* La4Sm3Al [R-3m]: ML-r²SCAN real dielectric function ε1(633 nm) -11
* FrGaS2 [C2/c]: ML-r²SCAN+SOC spin splitting of the conduction band 0 meV
* Sc6Si2C [Fm-3m]: ML-r²SCAN √⟨v_F²⟩ 2.4 ×10⁵ m/s
* ZrRuTa5 [P4/mmm]: ML-r²SCAN θD 289 K